Surrogate-model predictions

compound	system	theory	result
baddeleyite-type HfO2	1NN complex of La occupying one Hf site with substitutional Be on the Hf site	ML-predicted HSE06	pair binding energy (Be_Hf(+1) + La_Hf(+1) → Be_Hf–La_Hf(+2)) 1.54 eV
α-Al2O3	Li on Al's site next to interstitial Na	ML-estimated HSE06	binding energy associated with Li_Al(-2) + Na_i(+1) → Li_Al–Na_i(-1) 1.48 eV